{"formula": "a-Pb₄₀Si₂₁Te₃₉", "xc": "ML-r2SCAN+rVV10", "remark": "a learned potential made the glass", "Young's modulus [GPa]": 24}
{"formula": "amorphous Si64Ti36 oxide", "xc": "ML-r2SCAN+rVV10", "remark": "a learned potential made the glass", "Young's modulus [GPa]": 65}
{"formula": "amorphous B62Zn38 oxide", "xc": "ML-r2SCAN+rVV10", "remark": "a learned potential made the glass", "Young's modulus [GPa]": 62}
{"formula": "amorphous Fe78P12W7Ta3", "xc": "ML-r2SCAN", "remark": "a learned potential made the glass; the modulus is about 15% above a fully relaxed glass's", "Young's modulus [GPa]": 153}
{"formula": "a-In₂₅Ta₁₈Ge₂₇S₃₀", "xc": "ML-r2SCAN+rVV10", "remark": "a learned potential made the glass", "Young's modulus [GPa]": 56}
{"formula": "a-La₁₉In₁₃Te₄₇S₂₁", "xc": "ML-r2SCAN+rVV10", "remark": "a learned potential made the glass", "Young's modulus [GPa]": 32}
{"formula": "amorphous Ta41Ti37Nb22 oxide", "xc": "ML-r2SCAN+rVV10", "remark": "a learned potential made the glass", "Young's modulus [GPa]": 93}
{"formula": "a-Si₀.₈Hf₀.₁₂P₀.₀₈O₁.₀₄₁N₀.₆₆₆", "xc": "ML-r2SCAN+rVV10", "remark": "a learned potential made the glass", "Young's modulus [GPa]": 131}
{"formula": "Co₅₉Fe₃₁P₁₀ amorphous alloy", "xc": "ML-r2SCAN", "remark": "a learned potential made the glass; the modulus is about 15% above a fully relaxed glass's", "Young's modulus [GPa]": 157}
{"formula": "a-Pt₆₃H₃₇ (density 1.706 g/cm³)", "xc": "ML-r2SCAN+rVV10", "remark": "a learned potential made the glass", "Young's modulus [GPa]": 79}
{"formula": "a-Zr₀.₃₄Si₀.₂₉Al₀.₂₂Hf₀.₁₅O₀.₈₆₈N₀.₆₈₂", "xc": "ML-r2SCAN+rVV10", "remark": "a learned potential made the glass", "Young's modulus [GPa]": 152}
{"formula": "amorphous Ge26Sb29Te45", "xc": "ML-r2SCAN+rVV10", "remark": "a learned potential made the glass", "Young's modulus [GPa]": 26}
{"formula": "a-Al₀.₇₉Si₀.₁₂Zr₀.₀₉O₀.₈₁₉N₀.₅₂₄", "xc": "ML-r2SCAN+rVV10", "remark": "a learned potential made the glass", "Young's modulus [GPa]": 180}
{"formula": "amorphous Ge35Ga26Mg23Zn16 oxide", "xc": "ML-r2SCAN+rVV10", "remark": "a learned potential made the glass", "Young's modulus [GPa]": 94}
{"formula": "amorphous Al56Ni39Zr5 oxide", "xc": "ML-r2SCAN+rVV10", "remark": "a learned potential made the glass", "Young's modulus [GPa]": 138}
{"formula": "a-(Al₂O₃)₀.₅₇₄(Ga₂O₃)₀.₂₇₈(GeO₂)₀.₁₄₈", "xc": "ML-r2SCAN+rVV10", "remark": "a learned potential made the glass", "Young's modulus [GPa]": 140}
{"formula": "a-As₂₉Sb₂₃Te₄₈", "xc": "ML-r2SCAN+rVV10", "remark": "a learned potential made the glass", "Young's modulus [GPa]": 21}
{"formula": "a-(Ta₂O₅)₀.₃₃₃(BaO)₀.₃₂(TiO₂)₀.₂₄(CaO)₀.₁₀₇", "xc": "ML-r2SCAN+rVV10", "remark": "a learned potential made the glass", "Young's modulus [GPa]": 72}
{"formula": "a-(HfO₂)₀.₅₅₁(La₂O₃)₀.₁₉₈(TiO₂)₀.₂₅₁", "xc": "ML-r2SCAN+rVV10", "remark": "a learned potential made the glass", "Young's modulus [GPa]": 112}
{"formula": "W₅₈Nb₄Y₄B₃₄ amorphous alloy", "xc": "ML-r2SCAN", "remark": "a learned potential made the glass; the modulus is about 15% above a fully relaxed glass's", "Young's modulus [GPa]": 264}
{"formula": "W₅₅Mo₁₆Fe₈B₂₁ amorphous alloy", "xc": "ML-r2SCAN", "remark": "a learned potential made the glass; the modulus is about 15% above a fully relaxed glass's", "Young's modulus [GPa]": 240}
{"formula": "a-(ZrO₂)₀.₆₈(BaO)₀.₃₂", "xc": "ML-r2SCAN+rVV10", "remark": "a learned potential made the glass", "Young's modulus [GPa]": 85}
{"formula": "a-Ge₂₀Se₆₁S₁₉", "xc": "ML-r2SCAN+rVV10", "remark": "a learned potential made the glass", "Young's modulus [GPa]": 12}
{"formula": "a-Si₀.₆₄Al₀.₃B₀.₀₆O₀.₉₂₉N₀.₅₉₄", "xc": "ML-r2SCAN+rVV10", "remark": "a learned potential made the glass", "Young's modulus [GPa]": 148}